Source of all values: a machine-learned model estimating the named method's output, not calculations or measurements. Some random noise has been added.

We consider a vacancy with three Te and one Be on neighbouring lattice sites in Si, for which the ML-predicted HSE06 hybrid DFT overall cluster binding energy (all species neutral, positive when more stable than the fully separated parts) is 9.99 eV.
If you need the dopant segregation energy for the aluminum interstitial located at the Ge(110)/ScSi (CrB type) boundary (remark: an idealized interface), ML-predicted r2SCAN meta-GGA gives -2.86 eV.
Entry for Ga on Si's site next to In on Ge's site in zinc-blende SiGe (F-43m, an ordered alloy): ML-predicted HSE06 hybrid DFT binding energy of the complex for neutral pair from neutral constituents (positive if bound) = 0.2 eV.
Within ML-predicted HSE06 hybrid DFT, the sequential binding energy (energy with which the preformed neutral cluster holds one further neutral interstitial) for a single nickel interstitial held at a dopant-vacancy complex of composition Bi3V in diamond-cubic Ge (Fd-3m) comes to 1.4 eV.
Entry for a vacancy of Sn next to Zr on Sn's site in rutile SnO2 (P42/mnm): ML-predicted HSE06 hybrid DFT binding energy (positive if they attract) (between neutral defects) = about -0.3 eV.
